Within ML-r2SCAN+rVV10, the (101) surface of Li2ZnI4 in I-42m is found to have a surface energy per unit area of 0.22 J/m².
Within ML-r2SCAN+rVV10, amorphous SiO2–Na2O (74.2 mol% SiO2, 25.8 mol% Na2O) (remark: a learned potential made the glass) is found to have an energy of formation of -2.76 eV/atom.
MoNaGeP3 in P3m1 was studied in ML-r2SCAN+rVV10, where its predicted Eg equals 0.24 eV.
Within ML-r2SCAN meta-GGA, amorphous Fe55Nb22B13Ga10 (remark: a learned potential made the glass) is found to have a mass per unit volume of 7.79 g/cm^3.